Calculated results with some random noise added

| formula | system | theory | remark | migration barrier (within the (0 0 1) plane) [eV] |
|---|---|---|---|---|
| bulk 2H-WS2 | La_i diffusion, triply positive | approximate DFT-r2SCAN | r2SCAN's barrier changed by -0.44 eV from the smaller supercell to the larger, so it may not be converged in the cell's size | 1.63 |